Estimated by a model fitted to DFT

## zinc-blende GaSb, vacant Ga site next to an O_i interstitial
ML-estimated HSE06 results
binding energy (positive if they attract) (v_Ga(-1) + O_i(0) → v_Ga–O_i(-1)): 0.63 eV

## h-BN, La on the B sublattice and substitutional Be on the B site on neighbouring sites
ML-predicted HSE06 results
charge-conserving binding energy for Be_B(-1) + La_B(+1) → Be_B–La_B(0): 1.56 eV

## 4H-SiC, B on the Si sublattice with a single Al atom replacing C as its nearest neighbour
estimated HSE06 results
energy gain upon Al_C(+2) + B_Si(0) → Al_C–B_Si(+2): 2.45 eV

## HfO2 (Pca21), I in place of one O atom paired with interstitial Na
ML-predicted HSE06 results
charge-conserving binding energy for I_O(-1) + Na_i(-1) → I_O–Na_i(-2): 0.65 eV

## bixbyite Y2O3, Al_Y-Mn_i pair
surrogate HSE06 results
binding energy (positive if they attract) (Al_Y(0) + Mn_i(+2) → Al_Y–Mn_i(+2)): 0.97 eV

## Hf0.5Zr0.5O2 in hafnia's polar orthorhombic form, with Hf and Zr in alternate (001) planes, B substituting for Zr paired with substitutional Si on the Hf sublattice
surrogate HSE06 results
binding energy associated with B_Zr(0) + Si_Hf(0) → B_Zr–Si_Hf(0): 0.87 eV

## diamond cubic Si (Fd-3m), Ni atom at an interstitial site beside an Au_Si substitution
surrogate HSE06 results
complex binding energy for total charge 0: 0.64 eV

## hexagonal GeO2, complex of a vacancy on the Ge sublattice and a single Ni interstitial at nearest-neighbour separation
ML-estimated HSE06 results
binding energy at E_F = the host's own trapped hole's level: 0.87 eV

## β-Ga2O3, Ta_Ga-Ga_i complex
ML-predicted HSE06 results
pair binding energy at total charge +3: 0.37 eV

## α-quartz SiO2, nearest-neighbour configuration of substitutional As on the Si site and C at an interstitial site
ML-HSE06 results
binding energy (positive if they attract) (As_Si(-1) + C_i(0) → As_Si–C_i(-1)): 2.03 eV

## wurtzite GaN, Ge_Ga-Se_N pair
surrogate HSE06 results
complex binding energy with E_F at the valence band's top: -0.7 eV

## wurtzite AlN, substitutional In on the Al site and As at a site normally held by N on neighbouring sites
ML-predicted HSE06 results
binding energy (positive if they attract) (Fermi level at the conduction band's bottom): -0.07 eV

## bixbyite In2O3, S on the O sublattice paired with the Mo-on-In substitution at nearest-neighbour distance
estimated HSE06 results
binding energy, neutral complex from neutral partners: 0.27 eV

## tetragonal SrTiO3, La on Sr's site next to Ni on Sr's site
ML-HSE06 results
association energy for La_Sr(+1) + Ni_Sr(-2) → La_Sr–Ni_Sr(-1): 0 eV

## α-Al2O3, one Cu atom in an interstitial position adjacent to Cl substituting for O
estimated HSE06 results
complex binding energy for total charge +4: -0.77 eV

## 2H-WS2, Se_S-Ni_i complex
ML-predicted HSE06 results
binding energy in the neutral charge state: -0.03 eV